Surrogate-model predictions

{"compound": "monoclinic HfO2", "system": "Fe_Hf-Mg_Hf complex", "method": "ML-predicted HSE06", "binding energy for Fe_Hf(0) + Mg_Hf(0) → Fe_Hf–Mg_Hf(0) [eV]": 0.7}